Estimates, from a fitted model

For each compound: ML-estimated band gap E_g [electronvolts]; ML-estimated volume per atom [Å³ per atom]; ML-estimated formation energy [eV/atom]
CuIn0.7Ga0.3Se2, 1.15 23.5 -0.53
tetragonal Lu0.95Bi0.05VO4 [I4_1/amd, #141], 3.61 12.98 -3.1
LaAgCdAs2, 0.56 23.8 -0.75
tetragonal Ba0.02Sr1.98CrO4 [I4/mmm, #139], 0.31 13.08 -2.9
hexagonal Mo0.6W0.4S2 [P-6m2, #187], 2.03 17.83 -1.0
Al2Si0.4Ge0.6O5, 7.49 10.51 -3.1
Rb2Gd2As2Se9, 1.61 29.3 -1.1
CdPSe2.98Ge0.02, 2.33 24.8 -0.39
K2Zn3O(SO4)3, 6.02 14.30 -1.9
BiS0.94Se0.06I, 1.54 30.1 -0.40
K2Hg2Te3, 1.59 35.4 -0.65
NaInTe0.5Ir1.5O6, 1.27 12.31 -1.4
hexagonal Gd3WS6Cl3 [P6_3/m, #176], 2.21 21.9 -1.9
Tl2CdGe0.25Sn0.75Te4, 0.66 31.9 -0.33
cubic Hg3Se0.4Te1.6Cl2 [I2_13, #199], 2.48 28.5 -0.53
Li4Ni0.75Zr0.25F8, 3.55 9.89 -2.9